These calculated values have been blurred a little, so none is exact

A missing gallium atom beside a Li_Zn substitution in InGaZnO4 in P2/m (an ordered alloy) was studied in approximate HSE06 (remark: Li_Zn–v_Ga(0) can rearrange into a lower defect; the host may rearrange around Li_Zn–v_Ga(-1); Li_Zn–v_Ga can rearrange into a lower defect), where its transition level below conduction band (0/-1) equals 0.95 eV.
Within approximate HSE06, the S monovacancy immediately neighbouring the Se_S substitutional defect in molybdenite (MoS2) in P63/mmc (remark: Se_S–v_S(-1) has its parts in two layers; at or just beyond a band edge in HSE06) is found to have a ε(-1/-2) measured down from the conduction band edge of 0.08 eV.
F substituting for O paired with Mg on the Zr site in monoclinic ZrO2 was studied in approximate HSE06 (remark: the host may rearrange around F_O–Mg_Zr(+1)), where its +1/-1 level below the conduction band minimum equals 3.66 eV.
The Ca_Al-Ge_Al pair in wurtzite AlN was studied in approximate HSE06, where its distance of the +2/+1 level below the conduction band equals 5.65 eV.
The V_O-V_O pair in α-SnO in P4/nmm was studied in approximate HSE06, where its depth of the +2/0 level below the CBM equals 0.65 eV.
Within approximate HSE06, a Ti_Hf substitution paired with a Hf vacancy in polar orthorhombic HfO2 (remark: Ti_Hf–v_Hf(-4) may not be converged; Ti_Hf–v_Hf(-5) may not be converged; Ti_Hf–v_Hf can rearrange into a lower defect) is found to have a CBM-referenced depth of ε(-4/-5) of 0.97 eV.
Within approximate HSE06, Ge occupying one C site paired with one C atom in an interstitial position at nearest-neighbour distance in C in Fd-3m (remark: Ge_C–C_i(-2) may not be converged) is found to have a -1/-2 transition level relative to the CBM (downward) of -0.43 eV.
A Hf_La substitution in hexagonal La2O3 was studied in approximate HSE06, where its +1/-1 transition level relative to the CBM (downward) equals 0.41 eV.
The As_Te-As_Te complex in zinc-blende CdTe in F-43m was studied in approximate HSE06 (remark: a lower state of As_Te–As_Te(-1) may be missing; a lower state of As_Te–As_Te(+1) may be missing), where its transition level below conduction band (+1/-1) equals 0.61 eV.
The first-neighbour pair formed by N at a site normally held by O and a vacant O site in α-quartz SiO2 in P3221 was studied in approximate HSE06 (remark: N_O–v_O(+2) has rearranged away from the named sites; N_O–v_O(+1) has rearranged away from the named sites), where its distance of the +2/+1 level below the conduction band equals 8.13 eV.